compound, space group, theory, "optical dielectric constant (real part, 633 nm)"
Li2Pa2Ge3, Cmcm, ML-r2SCAN, 8
rhombohedral HoLaTe₂, "R-3m, #166", ML-r²SCAN+rVV10, -1
rhombohedral Al₂GaAgTa₄, "R-3m, #166", ML-r2SCAN, 2
orthorhombic Ni₂Ga₁₄Zn₇Mg₈La, "Cmcm, #63", ML-r2SCAN, -16
CaLaPtSi2, C2/m, ML-r2SCAN, 2
orthorhombic In₁₁PtCe₃, "Cmcm, #63", ML-r2SCAN, -8
rhombohedral Ta₃La, "R-3m, #166", ML-r2SCAN, -6
cubic Ag₂In₄N, "Fd-3m, #227", ML-r2SCAN, -11
tetragonal Ir₄ZrY₂Ge₃, "P-4m2, #115", ML-r2SCAN, 8
trigonal Ni₂Sr₃Ge₃, "P-3m1, #164", ML-r2SCAN, -1
hexagonal Ag₂Cu₃La₂BaGe₆As, "P6₃mc, #186", ML-r2SCAN, 2
orthorhombic Al₂NiBa, "Pmmm, #47", ML-r2SCAN, -1
monoclinic NbZrAs₃, "P2₁/m, #11", ML-r2SCAN, 8
Y5PtAu4, P4/mmm, ML-r2SCAN, -4
monoclinic AgCd₃V₂Al₄, "C2/m, #12", ML-r2SCAN, 5
Ta2Ti4AlAuC3, Cmc21, ML-r2SCAN, 2
orthorhombic Rh₂Co₂Fe₄Zn, "Imm2, #44", ML-r2SCAN, -2
rhombohedral Sn₂Au₂Mg₂Sr, "R-3m, #166", ML-r2SCAN, 8
tetragonal Fe₆Ge₂C, "P4/mmm, #123", ML-r2SCAN, 1
cubic Pt₆Al₃Mg₂Ba, "F-43m, #216", ML-r2SCAN, -9
orthorhombic Ir₂YLaGe₄, "Immm, #71", ML-r2SCAN, 6
Y3Co6Ga2, Im-3m, ML-r2SCAN, -5
orthorhombic Al₂In₃Zn₃, "Cmcm, #63", ML-r2SCAN, -40
Zn6InTa8, Pmmm, ML-r2SCAN, 1
tetragonal Ge₄TaPt₅, "P4/mmm, #123", ML-r2SCAN, -3
Ti2NiSn2As2Ru, Imm2, ML-r2SCAN, 8
orthorhombic RhHoTe₂, "Amm2, #38", ML-r2SCAN, 7
orthorhombic VTi, "P2₁2₁2₁, #19", ML-r2SCAN, 1
tetragonal Ga₃Au₄CuLa₂, "P-4m2, #115", ML-r2SCAN, -6
AcCrMnC2, I-4m2, ML-r2SCAN, 3
rhombohedral InBePdBa, "R3m, #160", ML-r2SCAN, -6
cubic GaMoTa₆, "Pm-3, #200", ML-r2SCAN, -7